Approximate values: calculated results with some random noise added.

Approximate HSE06 + SOC puts the valence band discontinuity ΔEv (positive if higher in In0.3125Al0.6875As0.375Sb0.625) for In0.3125Al0.6875As0.375Sb0.625/In0.875Al0.125As on GaSb(001) at 0.19 eV.
The approximate HSE06 + SOC number for the valence band discontinuity ΔEv (positive if higher in GaP) of a gallium phosphide/Al0.125Ga0.875As0.25P0.75 heterostructure on GaP(001) is -0.04 eV.
The valence band discontinuity ΔEv (positive if higher in AlSb) obtained with approximate HSE06 + SOC for AlSb/In0.6875Ga0.3125As0.8125Sb0.1875 on GaSb(001) is 0.07 eV.
At the approximate HSE06 + SOC level, the valence band discontinuity ΔEv (positive if higher in Hg0.375Zn0.625Te) for a Zn0.625Hg0.375Te/magnesium telluride heterostructure on MgTe(001) is about 1.0 eV.
Using approximate dielectric-dependent hybrid + SOC, we find that the valence band discontinuity ΔEv (positive if higher in β-AlIn0.25Ga0.75O3) for a β-AlGa0.75In0.25O3/β-Ga1.75Al0.25O3 heterostructure on β-AlIn0.25Ga0.75O3(010) (remark: this method failed a lab check: barrier for holes) is -0.38 eV.
Note that the approximate HSE06 + SOC valence band discontinuity ΔEv (positive if higher in GaAs0.3125Sb0.6875) for GaAs0.3125Sb0.6875/In0.6875Al0.3125As0.875Sb0.125 on GaAs0.3125Sb0.6875(001) is about 0.38 eV.
As for a Ga0.25Al0.75As/GaSb0.3125P0.6875 heterostructure on GaAs(001), the valence band discontinuity ΔEv (positive if higher in Al0.75Ga0.25As) with approximate HSE06 + SOC comes out at about -0.63 eV.
Our approximate HSE06 + SOC estimate of the valence band discontinuity ΔEv (positive if higher in GaAs0.625Sb0.375) for a GaSb0.375As0.625/Al0.8125Ga0.1875As0.625Sb0.375 heterostructure on InP(001) is about 0.5 eV.
[approximate HSE06 + SOC] The valence band discontinuity ΔEv (positive if higher in AlAs0.125P0.875) for AlAs0.125P0.875/GaAs0.4375P0.5625 on GaAs0.375P0.625(001) is about -0.8 eV.
Checked the approximate HSE06 + SOC valence band discontinuity ΔEv (positive if higher in Al0.9375Ga0.0625As) for a Ga0.0625Al0.9375As/Al0.25In0.75P heterostructure on AlAs(110) and got -0.03 eV.
Note that the approximate HSE06 + SOC valence band discontinuity ΔEv (positive if higher in ZnS0.25Se0.4375Te0.3125) for ZnS0.25Se0.4375Te0.3125/ZnS0.375Se0.3125Te0.3125 on GaAs(001) is 0.06 eV.
The entry for In0.8125Ga0.1875As0.1875P0.8125/In0.9375Ga0.0625P on In0.9375Ga0.0625P(001) records the approximate HSE06 + SOC valence band discontinuity ΔEv (positive if higher in In0.8125Ga0.1875As0.1875P0.8125) as about 0.2 eV.
Approximate dielectric-dependent hybrid + SOC puts the valence band discontinuity ΔEv (positive if higher in β-Al1.5In0.5O3) for a β-In0.5Al1.5O3/β-Al1.5In0.25Ga0.25O3 heterostructure on β-Ga2O3(010) (remark: this method failed a lab check: barrier for holes) at -0.09 eV.
Approximate HSE06 + SOC predicts the valence band discontinuity ΔEv (positive if higher in In0.125Al0.125Ga0.75As0.4375Sb0.5625) for an In0.125Al0.125Ga0.75As0.4375Sb0.5625/Al0.3125Ga0.6875As0.8125Sb0.1875 heterostructure on InP(001) to be about 0.42 eV.
The approximate HSE06 + SOC functional places the valence band discontinuity ΔEv (positive if higher in Al0.75Ga0.25As0.5P0.5) for an Al0.75Ga0.25As0.5P0.5/In0.0625Al0.9375As0.9375P0.0625 heterostructure on GaAs0.875P0.125(001) at -0.25 eV.
Using approximate HSE06 + SOC, we find that the valence band discontinuity ΔEv (positive if higher in Al0.4375Ga0.5625As) for Al0.4375Ga0.5625As/Al0.5625Ga0.4375As on GaAs(001) is 0.3 eV.
Estimated valence band discontinuity ΔEv (positive if higher in Al0.5Ga0.5N) for a Ga0.5Al0.5N/gallium nitride heterostructure on GaN(10−10) (remark: this method failed a lab check: barrier for holes) (approximate HSE06 + SOC): about -0.40 eV.
